Compound & Space group & Theory & Remark & Result \\
\hline
(11-23) Ca3(AsS4)2 surface & No. 166 & ML-r2SCAN+rVV10 & - & surface energy γ 0.41 J/m2 \\
Ba2PoS6 & Cm & ML-r2SCAN and r2SCAN+rVV10 & - & εs 15.1 \\
amorphous SiO2/HfO2 with an oxide layer of Nd & - & ML-r2SCAN & a learned potential made the glass; this method failed a lab check; the HfO2 is largely crystalline & threshold voltage shift -0.574 V \\
Rb3Ac3NpS8 & No. 166 & ML-r2SCAN & - & directionally averaged lattice thermal conductivity κl at room temperature for a monoisotopic composition (Peierls–Boltzmann equation, r2SCAN) 1.87 W/(m K) \\
(10-17) GaFe12Se2S24 surface & No. 166 & ML-r2SCAN+rVV10 & - & surface energy γ 0.62 J/m2 \\
PdMnO3 & No. 11 & ML-r2SCAN and r2SCAN+rVV10 & - & εs 15.6 \\
(100) Ga13Ni6Ag2Pd4Pt surface & No. 109 & ML-RPBE & - & ΔE_H (RPBE) -0.04 eV \\
(001) RbNb2O5 surface & No. 71 & ML-r2SCAN & - & E_vac − EF 1.51 eV \\